1. orthorhombic K1 O2 Sc1 (space group Pna21), (100) face: ML-r²SCAN valence band maximum below the vacuum level 3.9 eV
2. monoclinic N2 O2 Sn2 W1 (space group C2/m), (001) face: ML-r²SCAN valence band maximum below the vacuum level 4.9 eV
3. rhombohedral Gd1 Na1 Te2 (space group R-3m), (0001) face: ML-r2SCAN+rVV10 valence band maximum below the vacuum level 3.4 eV
4. Ti3In2SiGeO13 (space group P312), (0001) surface: ML-r²SCAN valence band maximum below the vacuum level 7.6 eV
5. Sb4TeSe5 (space group Cm), (20-1) surface: ML-r2SCAN+rVV10 valence band maximum below the vacuum level 5.2 eV
6. Rb3CuI2 (space group R-3c), (11-20) surface: ML-r2SCAN+rVV10 valence band maximum below the vacuum level 3.1 eV
7. monoclinic I4 K1 Sb1 (space group P2/c), (100) face: ML-r2SCAN+rVV10 valence band maximum below the vacuum level 6.4 eV
8. orthorhombic Li2 Sr1 Te2 (space group Pnma), (210) face: ML-r2SCAN+rVV10 valence band maximum below the vacuum level 4.9 eV